We used a machine-learned model to estimate what the named method would give for every value below; these are not calculations or measurements. Some random noise has been added.

The predicted E_bind for neutral defects (energy released on pairing) for a defect pair of zirconium at a substitutional site and sulfur at a substitutional site in Si, using ML-predicted HSE06, is 1.4 eV.
For Br on Si's site next to Cd on Ge's site in zinc-blende SiGe (F-43m, an ordered alloy), the binding energy (positive if they attract) (between neutral defects) at the ML-predicted HSE06 level of theory is about 2.5 eV.
The ML-predicted HSE06 data give the binding energy (positive if they attract) (between neutral defects) for Ag on Ge's site next to interstitial Na in zinc-blende SiGe (F-43m, an ordered alloy) as 1.52 eV.
In the ML-predicted HSE06 description of interstitial H next to interstitial Ni in zinc-blende SiGe (F-43m, an ordered alloy), the pair binding energy for neutral defects (positive means attraction) is about 1.3 eV.
Based on ML-predicted HSE06, the binding energy (positive if bound) for neutral pair from neutral constituents for F on Ge's site next to interstitial C in zinc-blende SiGe (F-43m, an ordered alloy) is estimated at 3.46 eV.
In ML-predicted HSE06, the binding energy of the complex for neutral pair from neutral constituents (positive if bound) associated with the S-Ni pair (S(Ge)–Ni(i)) in zinc-blende Si0.5Ge0.5 (an ordered alloy) is 1.2 eV.
In the case of the (Pt_{Si}–S_{i}) defect complex in diamond cubic silicon, the complex binding energy (neutral pair from neutral constituents, positive means attraction) from ML-predicted HSE06 is 1.21 eV.
In ML-predicted HSE06, the incremental interstitial binding energy associated with interstitial Mo trapped by a vacancy decorated with three In on adjacent substitutional sites in silicon-I (remark: all defects neutral) is 1.2 eV.
Using ML-predicted HSE06, we find that the association energy for neutral defects (> 0 is attractive) for a complex of a Ru interstitial defect and a vanadium interstitial defect in Si-I is about 1.2 eV.
In this work, the binding energy (positive if they attract) (between neutral defects) for Re$_{\mathrm{Ge}}$–Pd$_{\mathrm{Ge}}$ in Ge at the ML-predicted HSE06 level is 0.48 eV.
Method: ML-predicted HSE06; property: binding energy (positive if they attract) (between neutral defects); structure: a magnesium-on-silicon substitution complexed with an yttrium-on-silicon substitution in zinc-blende Si0.5Ge0.5 (alloy in an ordered configuration); value: about 0.5 eV.
Entry for the silver-boron pair (Ag<sub>i</sub>–B<sub>Ge</sub>) in zincblende Si<sub>0.5</sub>Ge<sub>0.5</sub> (an ordered alloy): ML-predicted HSE06 binding energy of the complex for neutral defects (energy released on pairing) = 1.1 eV.
ML-predicted HSE06 | a Sb_Si-Mn_Si pair in zincblende Si0.5Ge0.5 (F-43m, no. 216, alloy in an ordered configuration) | binding energy (positive if they attract) (between neutral defects) | about 1.6 eV
Question: For interstitial S next to interstitial Zn in diamond-cubic Ge (Fd-3m), what is the association energy (energy released on pairing) for neutral pair from neutral constituents in ML-predicted HSE06? Answer: 1.2 eV.
The ML-predicted HSE06 data give the binding energy (positive if they attract) (between neutral defects) for a Ge vacancy next to a Ta interstitial defect in zinc-blende SiGe (ordered arrangement of the alloy atoms) as about 2.97 eV.
